Estimates for ideal, clean interfaces

Compound; Theory; Remark; Interfacial work of separation [J/m2]
HfMo2(111) [Fd-3m]/CdTe(100) [F-43m] junction; ML-r2SCAN+rVV10; this method failed a lab check: work of separation; 2.73
GdGaO3(110) [Pnma]/RhF3(01-12) [R-3c] junction; ML-r2SCAN+rVV10; -; 2.25